Machine-learning estimates for possibly hypothetical materials:

When amorphous Si59Er41 oxide is calculated with ML-HSE06 (remark: a learned potential made the glass), the predicted band gap including tail states is 5.66 eV.
We ran ML-HSE06 on glassy SrO-doped SiO2 (4 mol% SrO) (remark: a learned potential made the glass) and found that its predicted band gap including tail states is 5.88 eV.
We ran ML-r2SCAN on amorphous Si78Al20La2 oxynitride with 35% N (remark: a learned potential made the glass) and found that its predicted band gap including tail states is 3.53 eV.
When amorphous La55Si41Ti4 oxynitride with 17% N is calculated with ML-r2SCAN (remark: a learned potential made the glass), the predicted band gap including tail states is 3.23 eV.
We ran ML-r2SCAN on amorphous Si95Y5 oxide (remark: a learned potential made the glass) and found that its predicted band gap including tail states is 5.18 eV.
We ran ML-r2SCAN on amorphous Al51Sb49 oxide (remark: a learned potential made the glass) and found that its predicted band gap including tail states is 2.87 eV.
We ran ML-HSE06 on glassy Al2O3-La2O3-SiO2-TiO2 (molar ratio 32:28:28.8:11.2) (remark: a learned potential made the glass) and found that its predicted band gap including tail states is 5.04 eV.
We ran ML-HSE06 on amorphous Al97Ta3 oxynitride with 27% N (remark: a learned potential made the glass) and found that its predicted band gap including tail states is 4.03 eV.
When glassy Sb51As34S15 is calculated with ML-r2SCAN+D3 (remark: a learned potential made the glass), the predicted band gap excluding tail states is 1.08 eV.
When glassy Se67Si14Ga10Te9 is calculated with ML-HSE06 (remark: a learned potential made the glass), the predicted band gap excluding tail states is 2.01 eV.
We ran ML-HSE06 on amorphous As24Te13Se63 (remark: a learned potential made the glass) and found that its predicted band gap excluding tail states is 1.93 eV.
When glassy Al2O3-TeO2-TiO2 (molar ratio 28.2:52.6:19.2) is calculated with ML-HSE06 (remark: a learned potential made the glass), the predicted band gap including tail states is 3.81 eV.
When glassy SiO2-Al2O3-SrO (molar ratio 70.5:15.6:13.9) is calculated with ML-r2SCAN (remark: a learned potential made the glass), the predicted band gap including tail states is 4.54 eV.
We ran ML-r2SCAN+D3 on amorphous As22Ge13Si12Te41Se12 (remark: a learned potential made the glass) and found that its predicted band gap excluding tail states is 1.20 eV.
When glassy SiO2-Ta2O5-Y2O3 (molar ratio 82.4:12.9:4.7) is calculated with ML-r2SCAN (remark: a learned potential made the glass), the predicted band gap including tail states is 4.09 eV.
When glassy S78Ge14Se5As3 is calculated with ML-HSE06 (remark: a learned potential made the glass), the predicted band gap excluding tail states is 3.07 eV.
We ran ML-HSE06 on glassy SiO2-MgO-Al2O3 (molar ratio 56.7:36.4:7) (remark: a learned potential made the glass) and found that its predicted band gap including tail states is 5.45 eV.
When glassy Al2O3-SiO2-La2O3 (molar ratio 46.7:36.1:17.2) is calculated with ML-r2SCAN (remark: a learned potential made the glass), the predicted band gap including tail states is 4.28 eV.
We ran ML-HSE06 on glassy Mg0.38Si0.33Sc0.29O0.98N0.33 (remark: a learned potential made the glass) and found that its predicted band gap including tail states is 4.17 eV.
We ran ML-HSE06 on glassy SiO2-Ta2O5-TiO2 (molar ratio 57.7:28.2:14.1) (remark: a learned potential made the glass) and found that its predicted band gap including tail states is 4.79 eV.
When glassy Si0.82Y0.18O1.59N0.22 is calculated with ML-HSE06 (remark: a learned potential made the glass), the predicted band gap including tail states is 5.00 eV.
When glassy Al2O3-MgO-Ta2O5 (molar ratio 50.8:46.2:3.1) is calculated with ML-HSE06 (remark: a learned potential made the glass), the predicted band gap including tail states is 5.02 eV.
We ran ML-HSE06 on amorphous Si50Mg46Ti4 oxynitride with 10% N (remark: a learned potential made the glass) and found that its predicted band gap including tail states is 4.19 eV.
When glassy La2O3-TiO2-SiO2 (molar ratio 55:23.3:21.7) is calculated with ML-r2SCAN (remark: a learned potential made the glass), the predicted band gap including tail states is 3.78 eV.
When glassy SiO2-Y2O3-Al2O3 (molar ratio 66.7:22:11.3) is calculated with ML-r2SCAN (remark: a learned potential made the glass), the predicted band gap including tail states is 4.65 eV.
When amorphous As50Sb7Se43 is calculated with ML-r2SCAN+D3 (remark: a learned potential made the glass), the predicted band gap excluding tail states is 1.51 eV.
We ran ML-r2SCAN on glassy Si0.88Mg0.12O1.02N0.57 (remark: a learned potential made the glass) and found that its predicted band gap including tail states is 3.57 eV.
We ran ML-HSE06 on glassy TiO2/Al2O3-doped SiO2 (9.1 mol% TiO2 and 1.5 mol% Al2O3) (remark: a learned potential made the glass) and found that its predicted band gap including tail states is 5.22 eV.
We ran ML-r2SCAN on glassy Si0.67Ta0.23Al0.1O1.58N0.32 (remark: a learned potential made the glass) and found that its predicted band gap including tail states is 2.79 eV.
When glassy Si0.71La0.29O1.07N0.53 is calculated with ML-r2SCAN (remark: a learned potential made the glass), the predicted band gap including tail states is 3.32 eV.
When glassy Te63Si37 is calculated with ML-r2SCAN+D3 (remark: a learned potential made the glass), the predicted band gap excluding tail states is 1.38 eV.
When glassy MgO-SiO2-Ta2O5 (molar ratio 57.7:39.2:3.1) is calculated with ML-HSE06 (remark: a learned potential made the glass), the predicted band gap including tail states is 5.32 eV.